ML estimates for known or invented materials:

With ML-r²SCAN+rVV10 with HSE06 band edges, we obtain for SnO monolayer supported on V(110) (remark: this method failed a lab check) a ΦBn of 1.65 eV.
Calculations on Ho2V3W2C4 [Pn-3m] with ML-r²SCAN, quasi-harmonic to first order yield an average linear CTE at 300 K (r2SCAN) of 5.4 10⁻⁶/K.
With ML-r²SCAN+rVV10 with HSE06 band edges, we obtain for Cu(100) (Fm-3m) deposited on ZrGeTe4(010) (Cmc2_1) (remark: this method failed a lab check) a ΦBn of 0.34 eV.
With ML-r²SCAN+rVV10, we obtain for Ba2SrScSbPtO4 [P4/nmm, tetragonal] an estimated Eg of 0.00 eV.
Calculations on a-Al2O3 with a Pd3Ti overlayer, with 2 interfacial O atoms per nm² with ML-r²SCAN (remark: a learned potential made the glass) yield an unrelaxed work of adhesion of 2.41 J/m2.
With ML-r²SCAN+rVV10, we obtain for a neutral missing Se atom in RbLaSnSe3 [P2_1/m, monoclinic] (at the Se-rich extreme) an E_f of 2.88 eV.
With ML-r²SCAN, we obtain for CaF2 [Fm-3m, cubic] an electronic contribution to the dielectric constant of 2.21.
With ML-r²SCAN, we obtain for CaNb2O(P4O13)(P2O7) [C2/m, monoclinic] an electronic contribution to the dielectric constant of 2.93.
With ML-HSE06, we obtain for the Ca4HfN4(01-1) surface [P-1, triclinic] (from the bulk band edges) a VBM depth below vacuum of 2.82 eV.
Calculations on the (001) surface of C6H4Br2O [P21/c] (from the bulk band edges) with ML-r²SCAN yield a VBM depth below vacuum of 5.82 eV.
Calculations on RhPd3P2 [Ibam, orthorhombic] with ML-r²SCAN yield a Drude plasma energy ħΩ_p of 3.54 eV.
With ML-r²SCAN, we obtain for BaPt4Zn4 [I4/m, tetragonal] a bulk modulus B0 of 108 GPa.
With ML-r²SCAN, we obtain for a-ZrO2 with a crystalline Ti3AgN4 overlayer (remark: a learned potential made the glass) an unrelaxed work of adhesion of 1.94 J/m2.
With ML-r²SCAN, we obtain for KAlW2O8 [R-3m] a low-frequency dielectric constant of 6.19.
With ML-r²SCAN, we obtain for Nd2Cu(SO4)2(OH)4 [P2_1/c, monoclinic] (at T = 300 K) an isotopically pure lattice thermal conductivity of 1.87 W m-1 K-1.
With an ML model of the bands' velocities (r²SCAN, with PBEsol's spin-orbit correction), we obtain for Mn5AgBi3 [P6_3/mcm, hexagonal] a ħω_p (r²SCAN) of 3.00 eV.